Q: What does ML-r²SCAN+rVV10 give for Pb(111) on top of Sc2Si2O7(111) (remark: this method failed a lab check)?
A: The ideal work of separation (W_sep) is 0.37 J m⁻².

Task: estimate the ML-DFT (r2SCAN) result for Y3CuSiSe7 (Cc, no. 9).
Answer: shear modulus of elasticity 26.8 GPa